Estimated by a model fitted to DFT

Within ML-estimated r2SCAN+rVV10, Fm-3m K2Se(110) on Fd-3m La2Zr2O7(110) is found to have a work of separation W$_{sep}$ of 0.6 J/m2.
Within ML-estimated r2SCAN+rVV10, MAX-phase Ti$_{2}$GaN(0001) grown on orthorhombic ScGe(111) is found to have a work of separation W$_{sep}$ of 3.34 J/m2.
a film of Rh(001) on Al-ended Nb$_{2}$AlC(0001) was studied in ML-estimated r2SCAN+rVV10 (remark: this method has passed no lab check, and failed one on pairs that react), where its work of separation W$_{sep}$ equals 5.77 J/m2.
fcc Co(111) grown on cubic CoSi(100) was studied in ML-estimated r2SCAN+rVV10, where its work of separation W$_{sep}$ equals 4.09 J/m2.
a film of Nb(110) on RuB$_{2}$(110) was studied in ML-estimated r2SCAN+rVV10 (remark: this method has passed no lab check, and failed one on pairs that react), where its work of separation W$_{sep}$ equals 4.98 J/m2.
Within ML-estimated r2SCAN+rVV10, tetragonal FeNi(101) grown on tetragonal CrO$_{2}$(110) is found to have a work of separation W$_{sep}$ of 1.92 J/m2.
Within ML-estimated r2SCAN+rVV10, bcc Cr(100) grown on trigonal Tm$_{2}$O$_{2}$S(01$\bar{1}$1) (remark: this method failed a lab check: work of separation) is found to have a work of separation W$_{sep}$ of 1.94 J/m2.
cubic YB$_{12}$(110) grown on hexagonal CdS(11$\bar{2}$0) was studied in ML-estimated r2SCAN+rVV10 (remark: this method failed a lab check: work of separation), where its work of separation W$_{sep}$ equals 1.33 J/m2.
Within ML-estimated r2SCAN+rVV10, I-4 Zr3Te(110) on Fm-3m Co2MnGe(110) is found to have a work of separation W$_{sep}$ of 4.04 J/m2.
Fm-3m Pd(100) on Fm-3m LiF(100) was studied in ML-estimated r2SCAN+rVV10 (remark: this method failed a lab check: work of separation), where its work of separation W$_{sep}$ equals 0.54 J/m2.
bcc Mo(110) grown on monoclinic HgCdO$_{2}$(11$\bar{1}$) was studied in ML-estimated r2SCAN+rVV10 (remark: this method failed a lab check: work of separation), where its work of separation W$_{sep}$ equals 2.93 J/m2.
Fm-3m Pt(111) on I222 Ag2BaSnSe4(010) was studied in ML-estimated r2SCAN+rVV10 (remark: this method failed a lab check: work of separation), where its work of separation W$_{sep}$ equals 1.71 J/m2.